Surrogate-model predictions for materials that may not exist (not calculations).

crystal; symmetry; method; remark; result
AlGaN₂(000-1) contacted by Hf₂Ni; -; ML-r2SCAN meta-GGA; -; specific interfacial energy -1.43 J/m²
Ti₃C; R-3m, rhombohedral; ML-r2SCAN meta-GGA; -; formation energy -0.47 eV/atom
amorphous Sn83Hf17 oxide; -; ML-r²SCAN with HSE06's shift; "a learned potential made the glass; this method failed a lab check"; estimated Tauc optical gap 2.66 eV
CaB₂; P6₃/mmc, hexagonal; ML-PBEsol + spin-orbit coupling; -; ρ(300 K) 20.2 μΩ-cm